Task: estimate the ML-HSE06 result for amorphous Sb9Si10Te61Se20 (remark: a learned potential made the glass).
Answer: predicted gap without tail states 1.43 eV

Q: What does ML-r2SCAN give for glassy Si0.3Al0.28La0.23Mg0.19O1.555 (remark: a learned potential made the glass)?
A: The predicted gap with tail states is 4.30 eV.

Q: What does ML-r2SCAN+D3 give for amorphous As44Si10Ge6Se28Te12 (remark: a learned potential made the glass)?
A: The predicted gap without tail states is 1.44 eV.

Task: estimate the ML-r2SCAN+D3 result for glassy Sb18Se82 (remark: a learned potential made the glass).
Answer: predicted gap without tail states 1.12 eV

Task: estimate the ML-r2SCAN result for glassy SiMgOxNy (Si:Mg = 69:31, O:N = 80:20) (remark: a learned potential made the glass).
Answer: predicted gap with tail states 3.59 eV

Task: estimate the ML-r2SCAN result for glassy Al0.71Sr0.2Si0.09O1.445 (remark: a learned potential made the glass).
Answer: predicted gap with tail states 4.08 eV

Task: estimate the ML-r2SCAN result for amorphous Mg51Si42Ta7 oxynitride with 30% N (remark: a learned potential made the glass).
Answer: predicted gap with tail states 3.21 eV

Task: estimate the ML-r2SCAN result for amorphous Sb40Sc40Al20 oxide (remark: a learned potential made the glass).
Answer: predicted gap with tail states 3.28 eV